Output of a DFT surrogate (not first-principles results):

[ML-r²SCAN+rVV10] SiSb2Te4 in bilayer form (remark: this method failed a lab check): work of separation = 0.329 J/m^2
[ML-r²SCAN+rVV10] Th3Te2 in bilayer form (remark: this method failed a lab check): work of separation = 0.413 J/m^2
[ML-r²SCAN+rVV10] HfNBr in bilayer form (remark: this method failed a lab check): work of separation = 0.254 J/m^2
[ML-r²SCAN+rVV10] TiTeS in bilayer form (remark: this method failed a lab check): work of separation = 0.319 J/m^2
[ML-r²SCAN+rVV10] bilayer TaPd2Te2 (remark: this method failed a lab check): work of separation = 0.374 J/m^2
[ML-r²SCAN+rVV10] bilayer VAgSb2S6 (remark: this method failed a lab check): work of separation = 0.349 J/m^2
[ML-r²SCAN+rVV10] NbFeTe2 in bilayer form (remark: this method failed a lab check): work of separation = 0.356 J/m^2
[ML-r²SCAN+rVV10] TaSe2I2 in bilayer form (remark: this method failed a lab check): work of separation = 0.233 J/m^2
[ML-r²SCAN+rVV10] NbAgP2S6 in bilayer form (remark: this method failed a lab check): work of separation = 0.254 J/m^2
[ML-r²SCAN+rVV10] TaOsS4 in bilayer form (remark: this method failed a lab check): work of separation = 0.362 J/m^2
[ML-r²SCAN+rVV10] Ru3GeS6 in bilayer form (remark: this method failed a lab check): work of separation = 0.423 J/m^2
[ML-r²SCAN+rVV10] MgMoTeO6 in bilayer form (remark: this method failed a lab check): work of separation = 0.513 J/m^2
[ML-r²SCAN+rVV10] Ni2BiSe2 in bilayer form (remark: this method failed a lab check): work of separation = 0.483 J/m^2
[ML-r²SCAN+rVV10] bilayer TaTiSi4 (remark: this method failed a lab check): work of separation = 0.411 J/m^2
[ML-r²SCAN+rVV10] SbCl3 in bilayer form (remark: this method failed a lab check): work of separation = 0.200 J/m^2
[ML-r²SCAN+rVV10] Mo3Te4 in bilayer form (remark: this method failed a lab check): work of separation = 0.353 J/m^2
[ML-r²SCAN+rVV10] bilayer CuTe (remark: this method failed a lab check): work of separation = 0.344 J/m^2
[ML-r²SCAN+rVV10] Li2Pd(OH)6 in bilayer form (remark: this method failed a lab check): work of separation = 0.684 J/m^2
[ML-r²SCAN+rVV10] Cu2As4S3Cl2 in bilayer form (remark: this method failed a lab check): work of separation = 0.351 J/m^2
[ML-r²SCAN+rVV10] TaAg2S3 in bilayer form (remark: this method failed a lab check): work of separation = 0.359 J/m^2
[ML-r²SCAN+rVV10] bilayer PdAsSe (remark: this method failed a lab check): work of separation = 0.461 J/m^2
[ML-r²SCAN+rVV10] RhSe in bilayer form (remark: this method failed a lab check): work of separation = 0.541 J/m^2
[ML-r²SCAN+rVV10] MoTl2Se4 in bilayer form (remark: this method failed a lab check): work of separation = 0.321 J/m^2
[ML-r²SCAN+rVV10] bilayer Nb2Te6I (remark: this method failed a lab check): work of separation = 0.309 J/m^2
[ML-r²SCAN+rVV10] TaNiTe3 in bilayer form (remark: this method failed a lab check): work of separation = 0.351 J/m^2
[ML-r²SCAN+rVV10] bilayer CaI2O6 (remark: this method failed a lab check): work of separation = 0.658 J/m^2
[ML-r²SCAN+rVV10] two-layer HfNBr (bulk space group 59) (remark: this method failed a lab check): work of separation = 0.254 J/m^2
[ML-r²SCAN+rVV10] bilayer TaNi2TeSe (remark: this method failed a lab check): work of separation = 0.366 J/m^2
[ML-r²SCAN+rVV10] Ti2AsTe2 in bilayer form (remark: this method failed a lab check): work of separation = 0.371 J/m^2
[ML-r²SCAN+rVV10] MgGa2Se4 in bilayer form (remark: this method failed a lab check): work of separation = 0.246 J/m^2
[ML-r²SCAN+rVV10] GaO(OH) in bilayer form (remark: this method failed a lab check): work of separation = 0.821 J/m^2
[ML-r²SCAN+rVV10] RhNiTe4 in bilayer form (remark: this method failed a lab check): work of separation = 0.743 J/m^2